CoNiB₂ (#38)
functional: ML-r2SCAN
ρ(300 K): 19.5 μΩ·cm